Approximate values from a learned model for materials that may not exist (not simulated directly)

* Sc8AsSe3S4 (R-3m): ML-r2SCAN+rVV10 heat of formation -1.99 eV per atom